Rough figures, taken from calculations and perturbed at random

crystal & symmetry & system & method & result \\
\hline
monoclinic HfO2 & P21/c & Y on Hf's site next to interstitial Cu & approximate HSE & binding energy E_b for Y_Hf′ + Cuᵢ′ ⇌ (Y_Hf–Cuᵢ)′′ (energy released on pairing) 0.06 eV \\
θ-aluminum oxide & - & (V_Al + Ga_Al) complex & approximate HSE & (0/-1) defect level above the top of the valence band 1.4 eV \\